{"compound": "Ca₂Hf₂Si₃N₈", "space_group": "P6₃mc", "method": "ML-HSE06 hybrid DFT", "predicted energy gap [eV]": 2.6}
{"compound": "CuAu₆Zn₈", "space_group": "R3̄", "system": "(112̄3) surface", "method": "ML-r2SCAN meta-GGA", "work function φ [eV]": 4.5}
{"compound": "melt-quenched amorphous Hf₀.₇₁Ti₀.₁₆Al₀.₁₃O₁.₉₄", "method": "ML-r2SCAN+rVV10", "remark": "a learned potential made the glass", "gravimetric density [g/cc]": 8.1}
{"compound": "Sr₂ZnTiS₅", "space_group": "Cmc2₁", "method": "ML-HSE06 hybrid DFT", "ion-clamped dielectric constant": 6.4}
{"compound": "La₂Au₃InAl₄", "space_group": "P4̄m2", "method": "ML-r2SCAN meta-GGA", "E_f [eV/atom]": -0.8}
{"compound": "BiCl₃ (bismuth(III) chloride)", "space_group": "P6₃/m", "system": "O_Cl", "method": "ML-HSE06 hybrid DFT", "remark": "further charges may be stable", "transition level ε(0/1−) measured from the VBM [eV]": 1.3}
{"compound": "MgNi in contact with amorphous HfO₂", "method": "ML-r2SCAN meta-GGA", "remark": "a learned potential made the glass", "ideal work of separation with unrelaxed surfaces [J/m^2]": 2.0}
{"compound": "In0.4375Ga0.5625As0.8125P0.1875/MgS0.25Se0.75 on GaAs(110)", "method": "ML-HSE06 with spin–orbit coupling", "remark": "this method failed a lab check", "ΔEc (MgS₀.₂₅Se₀.₇₅ relative to In₀.₄₃₇₅Ga₀.₅₆₂₅As₀.₈₁₂₅P₀.₁₈₇₅) [eV]": 0.6}
{"compound": "SiO₂/HfO₂ (amorphous, oxide dipole layer with Sc/Tc = 50/50)", "method": "ML-r2SCAN meta-GGA", "remark": "a learned potential made the glass; this method failed a lab check; the HfO2 is largely crystalline", "threshold voltage shift [V]": -0.22}
{"compound": "Th₄S₃", "space_group": "Pm3̄m", "method": "ML-DFT (PBEsol)", "predicted energy gap [eV]": 0.0}
{"compound": "LaFe₄Si₂", "space_group": "P4₂/mnm", "method": "ML-r2SCAN meta-GGA", "ħω_p [eV]": 3.1}
{"compound": "ZrRu on a GaN (0001̄) substrate", "method": "ML-r2SCAN meta-GGA", "interface energy [J/m^2]": 1.5}
{"compound": "Al₂O₃ (011̄2) [R3̄c] with a SrNb₄O₆ (001) [P4/mmm] overlayer", "method": "ML-r2SCAN+rVV10", "remark": "this method failed a lab check", "work of separation W_sep [J/m^2]": 1.7}
{"compound": "SiB2As4O11", "space_group": "C2", "system": "(10-1) surface", "method": "ML-r2SCAN meta-GGA", "VBM depth below vacuum [eV]": 6.7}
{"compound": "ScHfSi", "space_group": "Ima2", "system": "(101) surface", "method": "ML-r2SCAN+rVV10", "work function φ [eV]": 3.7}
{"compound": "melt-quenched amorphous Si₀.₈₉Zn₀.₁₁O₁.₈₉", "method": "ML-r2SCAN+rVV10", "remark": "a learned potential made the glass", "gravimetric density [g/cc]": 2.4}